1. CdTl2GeTe4 (space group R3): ML-r2SCAN+rVV10 hole effective mass along the c axis 1.0 mₑ
2. Cs3MoGe4 (space group Pmmn): ML-DFT (r2SCAN) hole effective mass along the c axis 1.3 mₑ
3. LiSr3NbO6 (space group R-3c): ML-DFT (r2SCAN) hole effective mass along the c axis 2.7 mₑ
4. LiBH3 (space group C2/m): ML-r2SCAN+rVV10 hole effective mass along the c axis 1.6 mₑ
5. BiGaO3 (space group Pna21): ML-DFT (r2SCAN) hole effective mass along the c axis 2.9 mₑ
6. Zr2LaNaO6 (space group Imm2): ML-DFT (r2SCAN) hole effective mass along the c axis 2.6 mₑ
7. SnCd2SrO5 (space group C2/c): ML-DFT (r2SCAN) hole effective mass along the c axis 1.9 mₑ
8. VNb2In2O8 (space group C2/c): ML-r2SCAN+U hole effective mass along the c axis 7 mₑ
9. KGeIrCl6 (space group P-31c): ML-r2SCAN+rVV10 hole effective mass along the c axis 14 mₑ
10. O2H10BGa (space group P212121): ML-r2SCAN+rVV10 hole effective mass along the c axis 5 mₑ
11. Ba3Si2O7 (space group Cmmm): ML-r2SCAN+rVV10 hole effective mass along the c axis 4 mₑ
12. Ba3Te6SeS10 (space group R3): ML-r2SCAN+rVV10 hole effective mass along the c axis 1.0 mₑ
13. MgCaTe2O8 (space group P-3): ML-r2SCAN+U hole effective mass along the c axis 4 mₑ
14. P3O7As (space group R3m): ML-DFT (r2SCAN) hole effective mass along the c axis 3 mₑ
15. CeUN3H (space group P3m1): ML-DFT (r2SCAN) hole effective mass along the c axis 1.9 mₑ
16. Li3TaTeSe3 (space group R3m): ML-r2SCAN+rVV10 hole effective mass along the c axis 1.8 mₑ